Estimates, from a fitted model

# ML-estimated bulk modulus B [GPa]; ML-estimated Debye temperature [K]; ML-estimated average atomic volume [Å^3]; ML-estimated elastic modulus E [GPa]
Os0.132Ru0.198NbSe2 86 260 20.0 120
Er2Hf4SiN6 212 452 12.71 340
Na0.7Ag0.3CdZn2F7 (No. 227) 81 335 12.71 70
Fe-Co-Cu compound FeCoCu 154 387 11.71 160
RhS (rhodium monosulfide) 165 405 14.80 170
CaBiO2Br 44.8 217 20.1 55
iridium carbide (Ir0.4C0.6) 291 384 10.41 300
Y2SC 110 472 18.95 180
K2MgC2S6 17.3 230 23.7 23
NiH4IrO2F6 33.5 300 10.40 47
Zn2GeS4 53 317 21.1 70
hafnium platinum carbide (Hf0.21Pt0.79C0.87) 204 277 12.53 180
ZrAsTe 89 321 22.3 140
Al-Ga compound AlGa2 (No. 191) 65 279 17.73 64
aluminum nickel boride (Al0.1Ni2B0.9) (No. 140) 227 515 9.14 240
lanthanum osmium iridium oxide (La3Os1.98Ir0.02O10) 121 354 13.12 130
Rb2Mg(CO3)2 (R-3m) 51 358 13.30 67
lanthanum calcium manganese oxide (La0.89Ca0.11MnO3) 138 458 11.96 170
yttrium iron sulfide (YFe2S4) 65 308 19.94 73
B6S 180 1210 8.77 430
strontium cobalt oxide (SrCoO2) 97 362 14.47 120
CrCuS4 80 372 16.86 100
hafnium nitride (Hf2N3) 241 468 10.75 340
strontium manganese oxide (Sr2Mn3O8) 128 472 12.39 140
BiTeF 35.5 151 25.6 34
CsSb2Cl7 13.8 148 31.0 17
Al-Fe-Co-W compound Al0.8Fe0.0632Co6.2568W0.88 210 455 11.54 270
Co5PAl2 183 471 11.42 220
Ca0.12V0.05Si3Al1.93Mn2.43Fe0.47O12 (No. 230) 174 716 9.85 230
Ca3Fe2(GeS4)3 46.5 298 22.3 54
LuPt4In 196 230 17.35 180
LaPRu 118 276 20.5 110